Compound	Symmetry	Theory	Modulus of rigidity [GPa]
BaY2TiN4	Cmcm	ML-r2SCAN	71
CrGeO3	R-3	ML-r²SCAN+U	96